Estimated by a model fitted to DFT

Mg(0001)/Ta-terminated tungsten carbide-type TaN(10−11)
functional: estimated r2SCAN+rVV10
remark: this method has passed no lab check, and failed one on pairs that react
work of interfacial separation per unit area: 2.61 J m⁻²

cubic HfC(100) deposited on orthorhombic CaSc2O4(001)
functional: estimated r2SCAN+rVV10
remark: this method failed a lab check: work of separation
interface separation energy: 1.71 J m⁻²